Estimates, from a fitted model

Columns: ML-estimated average volume per atom [Å³]; ML-estimated thermal conductivity [W/(m K)]; ML-estimated Debye temperature θ_D [K]; ML-estimated bulk modulus [GPa]
Au6Ce2Ge3, 20 8.9 171 100
Ti0.8Mn0.2F3, 14.2 2.53 384 51
Cl7PTeTi, 29 0.98 152 9.8
AgH4C3NO4, 10.3 1.05 250 18.4
Al0.03InGa0.97O3, 11.5 12.3 499 196
EuMoOV, 15.8 3.77 315 124
Ge2ILa3S8, 25 0.88 249 46.4
DyMn, 22 5.4 228 56